Estimated by a model fitted to DFT

hcp Lu (0001)/tetragonal SrNb$_{4}$O$_{6}$ (001) interface by estimated r2SCAN+rVV10 → interfacial work of separation 2.3 J/m²
cubic NiAl (110)/α-Ga (001) interface by estimated r2SCAN+rVV10 → interfacial work of separation 2 J/m²
P63/mmc TiSe(10-10) on I-42m Ag2BaGeS4(001) by estimated r2SCAN+rVV10 (remark: this method failed a lab check: work of separation) → interfacial work of separation 1.1 J/m²
Pnma TiB(101) on I4/mmm Pt2Si(100) by estimated r2SCAN+rVV10 → interfacial work of separation 4.4 J/m²
P42/mnm RuO2(100) on R-3m RbTmS2(10-14) by estimated r2SCAN+rVV10 (remark: this method failed a lab check: work of separation) → interfacial work of separation 1 J/m²
cubic Ir (110)/cubic TaIr$_{3}$ (100) interface by estimated r2SCAN+rVV10 → interfacial work of separation 6 J/m²
bcc Nb (110)/tetragonal ZnSnP$_{2}$ (101) interface by estimated r2SCAN+rVV10 (remark: this method failed a lab check: work of separation) → interfacial work of separation 2.9 J/m²
α-Al (110)/cubic SrTiO$_{3}$ (100) interface by estimated r2SCAN+rVV10 (remark: this method failed a lab check: work of separation) → interfacial work of separation 1.6 J/m²
P42/mnm TiO2(100) on P-31m BaSb2O6(11-20) by estimated r2SCAN+rVV10 → interfacial work of separation 1 J/m²
P42/nmc HfO2(001) on F-43m BeTe(100) by estimated r2SCAN+rVV10 → interfacial work of separation 1.1 J/m²
bcc Mo (110)/B$_{27}$-TiB (001) interface by estimated r2SCAN+rVV10 → interfacial work of separation 4.5 J/m²
orthorhombic KO (111)/trigonal CaMg$_{2}$Sb$_{2}$ (0001) interface by estimated r2SCAN+rVV10 → interfacial work of separation 1 J/m²
P63/mmc Tc(10-11) on Cmcm NiB(010) by estimated r2SCAN+rVV10 → interfacial work of separation 4.3 J/m²
fcc Pd (110)/hexagonal Ti$_{2}$GaC (10$\bar{1}$0) interface by estimated r2SCAN+rVV10 → interfacial work of separation 3.3 J/m²
hexagonal Sr (10$\bar{1}$0)/hexagonal Ru (10$\bar{1}$0) interface by estimated r2SCAN+rVV10 → interfacial work of separation 2.7 J/m²
cubic BaF$_{2}$ (111)/tetragonal K$_{2}$UO$_{4}$ (001) interface by estimated r2SCAN+rVV10 → interfacial work of separation 0.3 J/m²